# Predictions of a model fitted to DFT for known or invented materials

Within ML-r²SCAN+rVV10 shifted to the HSE06 gap, CdAg$_2$PuCl$_8$ (space group P-1) is found to have a refractive index at 589 nm of 2.0.